These calculated values have been blurred a little, so none is exact.

Q: What is the approximate r2SCAN unrelaxed work of separation for Ni3Co deposited on a-HfO2 (remark: a learned potential made the glass)? A: about 1.86 J m-2.
In the approximate dielectric-dependent hybrid + spin-orbit coupling description of the K0.5Na0.5TaO3/LaGa0.5Sc0.5O3 interface, (001) orientation, at the in-plane lattice constant of SrTiO3 (remark: this method failed a lab check: barrier for electrons), the CBO (LaGa0.5Sc0.5O3 − K0.5Na0.5TaO3) is 2.85 eV.
For reference, the approximate HSE06 metastable (2−/−) double acceptor level below the conduction band for a germanium-for-aluminum substitution complexed with a silicon-for-aluminum substitution (GeAl–SiAl) in α-Al2O3 (#167) is 2.20 eV.
System: NbB deposited on InGaP2(110) (remark: this method failed its lab check); functional: approximate r²SCAN with HSE06 band edges; electron Schottky barrier: about 0.62 eV.
Approximate HSE06 puts the 3D migration barrier for antimony hopping between interstitial positions in zinc-blende SZn (-1 charge state) (remark: In r2SCAN a form with the displaced host atom further from the guest, or the host further rearranged, lies up to 0.2 eV below the lowest compact form) at about 0.53 eV.
For a (10-13) grain boundary in ruthenium with carbon filling interstice 1 and sulfur replacing the host atom at the open site, the mean segregation energy ΔE_seg per point defect at the approximate r2SCAN level of theory is about -1.0 eV.
We consider iron hopping between interstitial positions in corundum Al2O3 (+3 charge state, unpaired electrons: 1) (remark: 1 of the search's elastic bands or relaxations gave no result, which could hide a lower path; If the spin changes on the way, to 3 unpaired electrons, the barrier in r2SCAN in the smaller cell could be as low as 3.35 eV; If the spin changes on the way, to 5 unpaired electrons, the barrier in r2SCAN could be as low as 2.87 eV; In HSE06 the form with 5 unpaired electrons is 0.38 eV lower, and its own barrier is 2.80 eV), for which the approximate r2SCAN migration barrier along [0 0 1] is about 3.74 eV.
What does approximate PBE0 give for the (+/2+) double donor level above the valence band of a silicon antisite on the hafnium site complexed with a titanium-for-hafnium substitution (SiHf–TiHf) in zircon-type HfO4Si (remark: the host may rearrange around Si_Hf–Ti_Hf(+2))? 0.88 eV.
We consider the TaIr3(100) [Pm-3m]/BaSrTi2O6(110) [I4mm] [perovskite (100)] contact (remark: this method failed a lab check: a barrier's change between two metals on one substrate), for which the approximate r²SCAN+rVV10 with HSE06 band edges hole Schottky barrier is about 3.4 eV.
Property: E_b (neutral pair from neutral constituents, positive means attraction); system: a tin-for-hafnium substitution complexed with nitrogen at an interstitial site (Sn_Hf–N_i) in monoclinic HfO2 (#14) (remark: N_i can rearrange into a lower defect); approximate HSE06 value: 0.7 eV.
According to approximate HSE06, the segregation energy from bulk In0.5Al0.5P for substitutional Be on the Al, Ga or In site at the In0.5Al0.5P/In0.5Ga0.5P(001) heterointerface (1.55×10¹⁴ per cm²) equals -0.26 eV.
The approximate HSE06 + spin-orbit coupling value of the VBO (InAs0.4375P0.5625 − InAs0.1875P0.8125) for the InAsP (P fraction 0.5625)/InAsP (P fraction 0.8125) interface, (001) orientation, at the in-plane lattice constant of InP is about 0.1 eV.
Q: What is the approximate r²SCAN+rVV10 with HSE06 band edges VBO (AlGaAs2 − HoN) for P-4m2 AlGaAs2(100) [zincblende (110)] on Fm-3m HoN(100) (remark: 4f levels left out)? A: -0.05 eV.
The approximate HSE06 result for the segregation energy from bulk Si0.5Ge0.5 of substitutional P on Ge or Si sites at the Si0.5Ge0.5/Ge(001) interface (1.55×10¹⁴ per cm²) (remark: the alloy is an ordered stand-in) is 0.06 eV.
Approximate HSE06 | an interstitial sodium impurity at the film-substrate interface of Si0.5Ge0.5 on Si(111) (1.95×10¹⁴ per cm²) (remark: the alloy is an ordered stand-in) | segregation energy from bulk Si0.5Ge0.5 | 0.02 eV
